formula, symmetry, system, functional, remark, result
"interface of GaAs with AlP0.0625As0.9375, (001) orientation, at the in-plane lattice constant of GaAs0.9375Sb0.0625", -, -, ML-HSE06 + SOC, this method failed a lab check, hole barrier from the first layer into the second 0.61 eV
ZnSc2Se4 spinel, -, (111)-oriented surface, ML-r²SCAN, -, ionization potential 4.93 eV
"a-Ta2O5–SiO2–ZrO2–Y2O3 (35.2 mol% Ta2O5, 33.8 mol% SiO2, 25.4 mol% ZrO2, 5.6 mol% Y2O3)", -, -, ML-r2SCAN with HSE06's shift, a learned potential made the glass; this method failed a lab check, predicted Tauc gap 4.94 eV
orthorhombic TmCrB4, #55, -, ML-r²SCAN, -, shear modulus 221 GPa
Re3C2, P4/mbm, -, ML-r²SCAN, -, bulk modulus 367 GPa
"a-MgO–In2O3–ZnO–Al2O3 (44.4 mol% MgO, 20.9 mol% In2O3, 24.8 mol% ZnO, 9.8 mol% Al2O3)", -, -, ML-r2SCAN+rVV10, a learned potential made the glass, Young's modulus 113 GPa
cubic LaInSe2, #227, -, ML-r2SCAN+rVV10, -, electron effective mass 0.97 m_e
monoclinic Sc6C5, #12, (10-1)-oriented surface, an ML model of the study of adsorption in HSE06 (starting from r2SCAN's structures), -, adsorption energy of O by HSE06 -2.82 eV